Estimates, from a fitted model

ML-estimated highest phonon frequency [cm⁻¹]:
Zn2Cu(TaO4)2 is 850
FeS0.97Se1.03 is 410
Sr4PtTi3O12 is 790
CdCo3O6 is 710
CuH4Ba2(ClO2)2 (P4mm) is 2804
B2Ge3O9 is 1210
Nd0.9Y0.1Fe3B4O12 is 1298
Na0.03K0.97SbF6 is 658
CdGeSe2 is 217
Pt0.27Ag0.73 is 186
In4Ti3Cs12 is 179
RuSi2 is 488
Mg0.493Mn0.0247Fe2.4483O4 is 687
Ta4.99Mn0.01Ge3 is 298
Nd3V3MoSe14 is 341
Y3Br2O3F9 is 724